These calculated values have been blurred a little, so none is exact.

The approximate HSE06 hybrid DFT functional places the transition level below conduction band (+1/0) for a substitutional Mg impurity at the B site neighboring a N monovacancy in h-BN (P63/mmc, no. 194) at about 4.70 eV.
Question: For substitutional S neighboring substitutional Se in Si, what is the binding energy (positive if they attract) (between neutral defects) in approximate HSE06 hybrid DFT? Answer: 2.00 eV.
In approximate r2SCAN meta-GGA, the vacancy formation energy associated with Pt migration by the vacancy mechanism in W (Im-3m, bcc, on W's site, paired with a vacancy of W) is 3.43 eV.
The approximate r2SCAN+rVV10 with HSE06 band edges functional places the conduction offset (film less substrate) for the cubic ZnS (100)/tetragonal Cu2ZnGeS4 (001) heterojunction at 1.6 eV.
For a system consisting of interstitial copper at the interface of germanium grown on (111)-oriented silicon (1.95×10¹⁴ per cm²) (remark: another sort of site lies lower), the approximate HSE06 hybrid DFT partition energy (inside Ge less inside Si) is 0.50 eV.
Applied to a substitutional Si impurity at the Hf site neighboring a Hf monovacancy in HfO2 (Pca21, no. 29) (remark: Si_Hf–v_Hf(-4) may not be converged; v_Hf(-4) may not be converged; v_Hf can rearrange into a lower defect), approximate PBE0 gives the binding energy (positive if they attract) (Si_Hf(0) + v_Hf(-4) → Si_Hf–v_Hf(-4)) as about 1.57 eV.
For phosphorus occupying Ge or Si lattice sites at the interface of Si0.5Ge0.5 on (110)-oriented silicon (1.19×10¹⁴ per cm²) (remark: the alloy is an ordered stand-in), the energy relative to the main interface site (in place of Si, in the second atomic layer of Si) at the approximate r2SCAN meta-GGA level of theory is 0.0 eV.
The migration barrier (within the (0 0 1) plane) obtained with approximate r2SCAN meta-GGA for Ta interstitial migration in hexagonal La2O3 (2+ charge state, unpaired electrons: 3) is 2.07 eV.
For a boron–nitrogen divacancy in BN (F-43m, no. 216), approximate HSE06 hybrid DFT gives the transition level below conduction band (+2/+1) as about 4.92 eV.
In this work, the valence offset (film less substrate) for P212121 ZnO2H2(001) on P2/c ScNbO4(010) at the approximate r2SCAN+rVV10 with HSE06 band edges level is -0.16 eV.
Estimated shift of the electron barrier for the B dopant occupying Si site 1 in plane 1 of an amorphous Ti0.50Si0.50 contact to Si (2 Ti and 3 Si nearest neighbors, sample 13) (approximate HSE06 + SOC): about -0.06 eV.
